{"formula": "Ag1 Ca2 Ni1", "sg": "P4/mmm, No. 123", "xc": "ML-DFT (r2SCAN)", "plasma frequency ωp [eV]": 5.05}
{"formula": "Ga2 In4 Ti3", "sg": "Pnma, No. 62", "xc": "ML-DFT (r2SCAN)", "plasma frequency ωp [eV]": 2.23}
{"formula": "Ga1 In5 Sr6", "sg": "Cmmm, No. 65", "xc": "ML-DFT (r2SCAN)", "plasma frequency ωp [eV]": 4.84}
{"formula": "CoIrPt2", "sg": "P4/mmm", "xc": "ML-DFT (r2SCAN)", "plasma frequency ωp [eV]": 6.08}
{"formula": "Al1 C5 Hf3 Ti6 W1", "sg": "Amm2, No. 38", "xc": "ML-DFT (r2SCAN)", "plasma frequency ωp [eV]": 2.89}
{"formula": "Hg4 Ni2 Pd13 Sn5 Y3", "sg": "P4/mmm, No. 123", "xc": "ML-DFT (r2SCAN)", "plasma frequency ωp [eV]": 3.95}
{"formula": "C3 In1 Nb3", "sg": "Immm, No. 71", "xc": "ML-r2SCAN+rVV10", "plasma frequency ωp [eV]": 3.75}
{"formula": "Co3 Mg5 Ni5 Pd2 Zn5", "sg": "P21/m, No. 11", "xc": "ML-DFT (r2SCAN)", "plasma frequency ωp [eV]": 3.68}
{"formula": "Cu1 In4 V1", "sg": "P4/mcc, No. 124", "xc": "ML-DFT (r2SCAN)", "plasma frequency ωp [eV]": 3.03}
{"formula": "Ca1 Mg6 Rh4", "sg": "Cm, No. 8", "xc": "ML-DFT (r2SCAN)", "plasma frequency ωp [eV]": 3.45}
{"formula": "Al2 S6 Ta1", "sg": "P-31m, No. 162", "xc": "ML-DFT (r2SCAN)", "plasma frequency ωp [eV]": 2.23}
{"formula": "Hf9 Ni11", "sg": "I4/m, No. 87", "xc": "ML-DFT (r2SCAN)", "plasma frequency ωp [eV]": 2.41}
{"formula": "Au3 B2 La1 Sn1 Ta4 Y1", "sg": "P-4m2, No. 115", "xc": "ML-DFT (r2SCAN)", "plasma frequency ωp [eV]": 2.94}
{"formula": "Al2 N7 Sc8 Sn2 Ti8", "sg": "F-43m, No. 216", "xc": "ML-DFT (r2SCAN)", "plasma frequency ωp [eV]": 1.67}
{"formula": "Ta4NiGeC2", "sg": "P-1", "xc": "ML-DFT (r2SCAN)", "plasma frequency ωp [eV]": 2.82}
{"formula": "LiMnSe2", "sg": "P-31m", "xc": "ML-DFT (r2SCAN)", "plasma frequency ωp [eV]": 2.26}